About these data: all values are estimated by a machine-learned model of the named method and are neither calculated nor measured. Some random noise has been added.

When the Fe_i defect placed at the a-Si0.9Ge0.1O2-on-Si(100) interface (remark: an idealized interface; a learned potential made the glass) is treated with ML-r2SCAN meta-GGA, the segregation energy is about -0.43 eV.
The ML-HSE06 hybrid DFT full dissociation energy (cost of separating the cluster into a vacancy and individual dopants, all neutral) for a vacancy with two P and two B on neighbouring lattice sites in diamond cubic Si is 4.7 eV.
In the ML-HSE06 hybrid DFT description of the O_{i}-Zr_{i} associate in quartz-type GeO2, the binding energy (neutral pair from neutral constituents, > 0 is attractive) is 4.8 eV.
As for W(110) on rock salt-type TiN(001) with 8.4e14 O atoms per square centimetre between them (remark: not checked against measurements), the relaxed film-substrate work of separation with ML-r2SCAN meta-GGA comes out at 1.50 J/m2.
The table lists the ML-r²SCAN+rVV10 work of separation after relaxation for the Be(0001)/rock salt-type KBr(110) junction incorporating a sheet density of 1.3e15 F atoms per cm² (remark: this method failed a lab check: a work of adhesion's change between two substrates) as 0.38 J/m2.
For reference, the ML-HSE06 hybrid DFT binding energy (positive if they attract) (between neutral defects) for a niobium–strontium defect pair (Nb_{i}–Sr_{Ge}) in α-Ge is about 2.3 eV.
In the case of a defect pair of ruthenium at an interstitial site and ruthenium at an interstitial site in zinc-blende SiGe (ordered mixed crystal), the complex binding energy for neutral pair from neutral constituents (positive = bound) from ML-HSE06 hybrid DFT is 1.03 eV.
Using ML-r2SCAN meta-GGA, we find that the interface segregation energy (referenced to the dopant inside the semiconductor, negative if the best interface site attracts it) for the Zn/SiGe(110) interface with Sb substituting for Si (remark: an idealized interface) is -1.0 eV.
Evaluating the dopant segregation energy for Be substituting for Si at the plane of contact between NbO and Si(111) (remark: an idealized interface) with ML-r2SCAN meta-GGA gives -2.9 eV.
Method: ML-HSE06 hybrid DFT; property: pair binding energy for neutral pair from neutral constituents (isolated defects minus complex); structure: a missing O atom complexed with a Cu interstitial in hafnium(IV) silicate (HfSiO4) (I41/amd, no. 141); value: 3.11 eV.
ML-HSE06 hybrid DFT | the As_Ge-Be_Ge associate in zinc-blende Si0.5Ge0.5 (ordered alloy phase) | pair binding energy (energy released on pairing) for neutral pair from neutral constituents | 1.52 eV
ML-HSE06 hybrid DFT binding energy Eb (neutral defects, energy cost of separating the pair) for a complex of an interstitial F atom and an interstitial Ru atom in diamond cubic Si (#227): about 0.68 eV.
